Neither calculated nor measured, every value below is a machine-learned model's estimate of what the named method would find. Some random noise has been added.

Next is substitutional C immediately neighbouring C on the Ge sublattice in germanium (remark: all defects neutral), where ML-HSE06 puts the binding energy at -0.69 eV.
Here the bulk-to-interface transfer energy (dopant energy at the best interface site minus that in the semiconductor) for one B atom in place of a host Si atom at the junction of amorphous Y0.8Al0.2O1.5 and Si(001) (remark: an idealized interface; a learned potential made the glass) is given by ML-r2SCAN as about -0.1 eV.
Question: For Mg on the Ge sublattice where Er3Si5 (AlB2 type with ordered vacancies) meets Ge(110) (remark: an idealized interface), what is the minimum segregation energy (interface minus semiconductor interior, at the most favourable site) in ML-r2SCAN? Answer: -1.9 eV.
As for the Na_Ga substitutional defect paired with one vanadium atom in an interstitial position at nearest-neighbour distance in GaSb (F-43m), the neutral complex binding energy with ML-HSE06 comes out at 1.53 eV.
Next is Pd(111) in contact with Mo2C(101) (ζ-Fe2N structure) across an interface containing an amount of Mg equivalent to 0.86 ML (remark: this method has passed no lab check, and failed one on pairs that react), where ML-r2SCAN+rVV10 puts the impurity-modified work of separation at about 3.3 J/m2.
If ML-HSE06 is used for Ge (Fd-3m) containing a single O interstitial attached to the vacancy-dopant cluster NV (remark: all defects neutral), the resulting interstitial-to-cluster binding energy is 1.45 eV.
Question: For the Pb(001)-on-NiSi(111) (MnP structure) interface carrying F at a coverage of 0.56 ML (remark: not checked against measurements), what is the impurity-modified work of separation in ML-r2SCAN? Answer: 0.8 J/m².
With ML-r2SCAN, the film-substrate work of separation (including relaxation, with the impurity remaining on the surface where it is more stable) for the interface between Mo(110) and V-ended V3Si(001) (A15 structure) containing B impurities at 4.6e14 cm⁻² (remark: not checked against measurements) is 4.6 J/m2.
Method: ML-r2SCAN; property: bulk-to-interface transfer energy (dopant energy at the best interface site minus that in the semiconductor); structure: the HfIr3/Si(001) interface with an interstitial Sc atom (remark: an idealized interface); value: about -3.7 eV.
